CaLa₂O₄ [Pnma]
functional: ML-HSE06
estimated band gap: 4.57 eV

Ca₃In₇Fe₂O₁₆ [I4̄]
functional: ML-HSE06
estimated band gap: 1.15 eV